- glassy Te₀.₈₅Si₀.₁₅O₂: ML-r2SCAN+rVV10 (remark: a learned potential made the glass) density ρ 5.21 g/cm^3
- amorphous Co50P18Ga21B11: ML-r2SCAN (remark: a learned potential made the glass) density ρ 7.41 g/cm^3
- amorphous Si58Zr18Al16Ti8 oxide: ML-r2SCAN+rVV10 (remark: a learned potential made the glass) density ρ 2.94 g/cm^3
- amorphous Hf47Ge40Se8In5 oxide: ML-r2SCAN+rVV10 (remark: a learned potential made the glass) density ρ 6.65 g/cm^3
- glassy Al₀.₅₁Si₀.₃₄Te₀.₁₅O₁.₇₄₅: ML-r2SCAN+rVV10 (remark: a learned potential made the glass) density ρ 3.24 g/cm^3
- amorphous Ta9Te83Se8: ML-r2SCAN+rVV10 (remark: a learned potential made the glass) density ρ 5.80 g/cm^3
- glassy AlSiOxNy (Al:Si = 57:43, O:N = 41:59): ML-r2SCAN+rVV10 (remark: a learned potential made the glass) density ρ 3.03 g/cm^3
- glassy La₀.₅Hf₀.₃₈Sc₀.₁₂O₁.₆₉: ML-r2SCAN+rVV10 (remark: a learned potential made the glass) density ρ 7.16 g/cm^3